Compound	Theory	Remark	Metal gate effective work function [eV]
Al2O3 with a crystalline Zr3HfC4 metal gate	ML-r2SCAN meta-GGA	a learned potential made the glass; this method failed a lab check	4.50
HfO2 with a largely disordered Al3Cd metal gate, with 4.5 O/nm² at the interface	ML-r2SCAN meta-GGA	a learned potential made the glass; this method failed a lab check	3.50
HfSiO4 with an AgSc metal gate	ML-r2SCAN meta-GGA	a learned potential made the glass; this method failed a lab check	3.73
Al2O3 with a PtAg metal gate	ML-r2SCAN meta-GGA	a learned potential made the glass; this method failed a lab check	4.42
HfO2 with a MgSr metal gate, with 4.5 O/nm² at the interface	ML-r2SCAN meta-GGA	a learned potential made the glass; this method failed a lab check	3.29
ZrO2 with a ZrRh metal gate	ML-r2SCAN meta-GGA	a learned potential made the glass; this method failed a lab check	3.78
Al2O3 with a Pd3Sc metal gate	ML-r2SCAN meta-GGA	a learned potential made the glass; this method failed a lab check	4.43
Al2O3 with an Os3Ni metal gate	ML-r2SCAN meta-GGA	a learned potential made the glass; this method failed a lab check	4.56
LaTa on amorphous HfSiO4	ML-r2SCAN meta-GGA	a learned potential made the glass; this method failed a lab check	3.71
Al2O3 with a TiZr metal gate	ML-r2SCAN meta-GGA	a learned potential made the glass; this method failed a lab check	3.71
crystalline Ni3W on amorphous Al2O3 with 7 O/nm² between them	ML-r2SCAN meta-GGA	a learned potential made the glass; this method failed a lab check	5.38
MnSi3 on amorphous ZrO2	ML-r2SCAN meta-GGA	a learned potential made the glass; this method failed a lab check	3.90
Al2O3 with a crystalline Ir3Zn metal gate	ML-r2SCAN meta-GGA	a learned potential made the glass; this method failed a lab check	5.12
crystalline Sn3Zn on amorphous Al2O3 with 2 O/nm² between them	ML-r2SCAN meta-GGA	a learned potential made the glass; this method failed a lab check	4.64
Al2O3 with a crystalline Zr3WC4 metal gate, with 2 O/nm² at the interface	ML-r2SCAN meta-GGA	a learned potential made the glass; this method failed a lab check	4.87
crystalline MoTi on amorphous Al2O3 with 7 O/nm² between them	ML-r2SCAN meta-GGA	a learned potential made the glass; this method failed a lab check	4.19
CoGa on amorphous SiO2	ML-r2SCAN meta-GGA	a learned potential made the glass; this method failed a lab check	4.25
ZrO2 with a HfPd metal gate, with 7 O/nm² at the interface	ML-r2SCAN meta-GGA	a learned potential made the glass; this method failed a lab check	3.75
largely disordered SrZr on amorphous ZrO2	ML-r2SCAN meta-GGA	a learned potential made the glass; this method failed a lab check	3.52
SiO2 with a crystalline MoZrN2 metal gate	ML-r2SCAN meta-GGA	a learned potential made the glass; this method failed a lab check	3.34
HfO2 with a Sc3Pt metal gate	ML-r2SCAN meta-GGA	a learned potential made the glass; this method failed a lab check	3.34
crystalline Sc3MoN4 on amorphous Al2O3 with 2 O/nm² between them	ML-r2SCAN meta-GGA	a learned potential made the glass; this method failed a lab check	4.51
SiO2 with a largely disordered AlZn metal gate	ML-r2SCAN meta-GGA	a learned potential made the glass; this method failed a lab check	3.94
Al2O3 with a Mg3Al metal gate	ML-r2SCAN meta-GGA	a learned potential made the glass; this method failed a lab check	3.39
Nb3Ni on amorphous SiO2	ML-r2SCAN meta-GGA	a learned potential made the glass; this method failed a lab check	4.04
In3W on amorphous HfO2	ML-r2SCAN meta-GGA	a learned potential made the glass; this method failed a lab check	4.01
Al2O3 with a crystalline Ru3Zn metal gate, with 7 O/nm² at the interface	ML-r2SCAN meta-GGA	a learned potential made the glass; this method failed a lab check	5.84
Al2O3 with a crystalline MoTaN2 metal gate	ML-r2SCAN meta-GGA	a learned potential made the glass; this method failed a lab check	4.86
HfO2 with a crystalline Ti3MoN4 metal gate, with 4.5 O/nm² at the interface	ML-r2SCAN meta-GGA	a learned potential made the glass; this method failed a lab check	5.13
crystalline Mo3NbC4 on amorphous HfO2	ML-r2SCAN meta-GGA	a learned potential made the glass; this method failed a lab check	4.31
ZrO2 with a crystalline MoHfC2 metal gate	ML-r2SCAN meta-GGA	a learned potential made the glass; this method failed a lab check	4.01
HfO2 with an AgOs metal gate	ML-r2SCAN meta-GGA	a learned potential made the glass; this method failed a lab check	4.00